# Output of a DFT surrogate for materials that may not exist (not first-principles results)

When the (001) face of Ta₂Os₄ZnMg in P4/mmm is calculated with ML-r²SCAN, the vacuum work function is 3.85 eV.
When VN(100) on top of ThS₂(011), fit 2 is calculated with ML-r2SCAN+rVV10 with HSE06 band edges (remark: this method failed a lab check), the n-type Schottky barrier height is -0.07 eV.